Estimated by a model fitted to DFT

Al2O3 (0001) (R-3c) with a TmAu (100) (Pm-3m) overlayer
functional: ML-r²SCAN+rVV10
remark: this method failed a lab check: work of separation
work of separation W_sep: 2.25 J m-2